| Formula | Space group | Method | Remark | Result |
|---|---|---|---|---|
| Y2Zn6B | Fm-3m | ML-r²SCAN | - | cohesive energy of the solid 2.89 eV atom⁻¹ |
| ZrOs on CdS(0001) | - | ML-r2SCAN with HSE06 band edges | this method failed a lab check | E_F − E_v at the interface 2.47 eV |
| SrZr(AsO4)2 | P21/m | ML-r2SCAN+SOC | - | valence-band spin-splitting coefficient α 0.0000 eV Å |
| Rb2NaLuI6 | Fm-3m | ML-r2SCAN+SOC | - | valence-band spin-splitting coefficient α 0.0000 eV Å |